These calculated values have been blurred a little, so none is exact

crystal, symmetry, case, functional, transition level above valence band (+1/0) [eV]
monoclinic HfO2, P21/c, Nb on Hf's site next to Y on Hf's site, approximate HSE, 0.07